Machine-learning estimates for possibly hypothetical materials (not first-principles results).

## BiScO3 (bismuth scandium oxide) (R3m), H(i) defect
ML-HSE06 results
remark: further charges may be stable
(0/1+) level relative to the valence band maximum: 3.35 eV

## MgCdMo2Se6 (magnesium cadmium molybdenum selenide) (R-3c)
ML-r²SCAN+rVV10 results
average LTC at 300 K excluding isotope scattering, from r2SCAN Boltzmann transport calculations: 3.7 W/(m·K)

## intermetallic Pr2Ni3Bi5 (Ibam)
ML-r²SCAN results
bulk modulus: 76 GPa

## Ge2Nb2O13P2 (P21)
ML-r²SCAN results
CBM effective mass: 6.6 m0